Machine-learning estimates, not calculations

estimated HSE06 run on beta-Si3N4, nearest-neighbor pair of Zn at a Si site and Fe substituting for Si finished: binding energy (positive if they attract) (Fermi level at the valence band's top) = 0.64 eV
ML-predicted HSE06 run on polar orthorhombic HfO2, Sc on Hf's site next to interstitial Mn finished: neutral complex dissociation energy = 3.44 eV
ML-HSE06 run on ZrO2, Sn interstitial with charge +2, tetragonal finished: kinetic barrier to long-range diffusion = 1.96 eV
ML-estimated r2SCAN run on GaN [P63mc], Y_int carrying total charge +3, wurtzite finished: migration enthalpy = 1.59 eV
estimated HSE06 run on Hf0.5Zr0.5O2 in hafnia's polar orthorhombic form, with Hf and Zr in alternate (001) planes, Ca on Zr's site next to Ga on Hf's site (remark: shallow levels aren't counted) finished: (+1/0) level measured from the valence band maximum = 0.73 eV
ML-HSE06 run on α-quartz GeO2 [P3121], extra, interstitial K atom beside substitutional Al on the Ge sublattice finished: complex binding energy, Al_Ge(-1) + K_i(+1) → Al_Ge–K_i(0) = 1.03 eV
surrogate HSE06 run on C [Fd-3m], diffusing As interstitials in charge state +1, diamond-cubic finished: energy barrier for diffusion (excluding formation) = 4.1 eV
surrogate HSE06 run on beta-Ga2O3 [C2/m], Mo_Ga-V_O pair (remark: shallow levels aren't counted) finished: transition level below conduction band (+2/+1) = 1.84 eV
ML-predicted HSE06 run on low quartz (SiO2), vacancy on the Si sublattice paired with one K atom in an interstitial position at nearest-neighbour distance finished: binding energy associated with v_Si(-4) + K_i(+1) → v_Si–K_i(-3) = 5.21 eV
estimated r2SCAN run on TiO2 [I41/amd], diffusing Ta interstitials in charge state +2, anatase finished: migration barrier = 1.52 eV
ML-predicted HSE06 run on cubic Sc2O3 [Ia-3], nearest-neighbor pair of a P atom occupying a Sc site and F in place of one O atom (remark: shallow levels aren't counted) finished: position of the -3/-5 level above the VBM = 5.64 eV
estimated r2SCAN run on BN [F-43m], interstitial Pt carrying total charge 0, zinc-blende finished: migration barrier = 1.59 eV
surrogate HSE06 run on zinc-blende AlAs, nearest-neighbour configuration of the Si_Al substitutional defect and a single Ge atom replacing Al finished: stabilization energy of the pair in Ge_Al(+1) + Si_Al(+1) + 2 e⁻ → Ge_Al–Si_Al(0) = -0.14 eV
estimated HSE run on CdTe [F-43m, No. 216], vanadium interstitial migration, zinc-blende, q = +2 finished: migration barrier = 0.86 eV
ML-predicted HSE06 run on zinc-blende SiGe [F-43m], 1NN complex of one S atom in place of a host Si atom with the C-on-Si substitution, an ordered alloy finished: binding energy of the neutral pair = 0.24 eV
ML-estimated HSE06 run on zinc-blende GaSb, La on Ga's site next to O on Sb's site (remark: shallow levels aren't counted) finished: charge transition level (+1/0) below the conduction band minimum = 0.41 eV